crystal & space group & functional & predicted band gap [eV] \\
\hline
Ga2Bi2Cs2O7 & R-3m & ML-DD-r²SCANH with spin-orbit coupling & 5.9 \\
Ga3In9Rb4F32 & P4/nmm & ML-HSE06 & 3.6 \\
Au2GaAlO4 & P6_3/mmc & ML-HSE06 & 1.4 \\
Ac2LiNaO2Te2 & Pccm & ML-HSE06 & 3.1 \\
KTi4Cl11 & P1 & ML-HSE06 & 1.3 \\
TiW3Pd2O12 & C2/m & ML-HSE06 & 0.8 \\
TiMgCs2S4 & Fddd & ML-HSE06 & 3.4 \\
Ba2MnCl6 & P21/c & ML-HSE06 & 5.4 \\
Si3Ag10As3 & P41 & ML-HSE06 & 0.0 \\
Co3MnP4O16 & Pm & ML-HSE06 & 2.1 \\
GaFeO4 & P2_1/c & ML-HSE06 & 1.3 \\
Ga2NiO5 & C2 & ML-HSE06 & 2.2 \\
HgTl2Se4 & C2/c & ML-HSE06 & 1.0 \\
Fe2OF4 & Amm2 & ML-HSE06 & 4.0 \\
CoGaSe3 & R-3c & ML-DD-RSH-CAM with spin-orbit coupling & 1.1 \\
C16H18N2Zn & P-1 & ML-HSE06 & 3.4 \\
tin(II) tungstate (SnWO4) & Pna2_1 & ML-DD-RSH-CAM with spin-orbit coupling & 2.8 \\
Rb2SrPbF6 & P42nm & ML-HSE06 & 5.8 \\
Zn4Mg4TeS7 & F-43m & ML-HSE06 & 3.0 \\
Ag5Al3Zr2Cs3F30 & P1 & ML-HSE06 & 2.3 \\
(NH4)2TeBr6 & Fm-3m & ML-HSE06+D3 & 2.3 \\
Ti2YCsO6 & P4/mmm & ML-G0W0 with spin-orbit coupling & 4.1 \\
GaCuBa2S4 & P2_1/m & ML-HSE06 & 2.4 \\
C14H12O6S3 & C2/c & ML-HSE06 & 2.6 \\
Sr7HfGa6O18 & R-3 & ML-HSE06 & 4.9 \\
ZrSnP2O8 & C2/m & ML-HSE06 & 4.9 \\
CuLaCaN3 & Pnma & ML-HSE06 & 0.0 \\
FeAl6TcSi16O48 & P1 & ML-HSE06 & 2.9 \\
Zn8AuAs15 & Cm & ML-HSE06 & 0.3 \\
Na2Cd3(SeO3)4·2H2O & C2/c & ML-HSE06 & 5.3 \\
TlCe2Na7O8 & Pmc2_1 & ML-HSE06 & 2.6 \\
Rb3Sb3US8 & R3 & ML-HSE06 & 2.4 \\